Predictions of a model fitted to DFT (not simulated directly):

In2(Po2O5)(PoO3)2 (Pc) / ML-r2SCAN meta-GGA (remark: without LO-TO splitting) / top optical phonon: 697 cm-1
monoclinic Th2Zn2As3P (C2), neutral zinc vacancy, μ_Zn at the Zn-rich limit / ML-r2SCAN meta-GGA / defect formation energy: 1.65 eV
orthorhombic Co2GaIn14VMg2 (Amm2) / ML-r2SCAN meta-GGA / estimated band gap: 0.00 eV
glassy Hf0.61Al0.26Ta0.13O1.94 / ML-r2SCAN+rVV10 (remark: a learned potential made the glass) / density: 8.07 g/cm³
monoclinic BaSe2(100) (C2/c), from the bulk band edges / ML-HSE06 hybrid DFT / ionization energy: 5.06 eV
Se2AsP (R3m) / ML-r2SCAN+rVV10 / hole mass: 0.48 m_e
monoclinic Mg3GeP4 (Cm) / ML-r2SCAN meta-GGA / shear modulus: 29.1 GPa
triclinic CoBi8Si7O28 (P1) / ML-r2SCAN and HSE06 / electronic permittivity: 4.31
BiOCl (001)/Fe2O3 (0001) heterointerface / ML-r2SCAN+rVV10 with HSE06 band edges / valence offset (film less substrate): -2.32 eV
GaAs0.9375P0.0625/AlAs0.9375Sb0.0625 interface on a (001) GaAs substrate / ML-HSE06+SOC (remark: this method failed a lab check) / electron barrier from the first layer into the second: 0.02 eV
In0.0625Al0.8125Ga0.125P/Al0.625Ga0.375P interface on a (001) GaAs substrate / ML-HSE06+SOC (remark: this method failed a lab check) / hole barrier from the first layer into the second: -0.13 eV
cuspidine-type Ga2Pr4O9(001) / ML-RPBE / adsorption energy of H by RPBE: 0.45 eV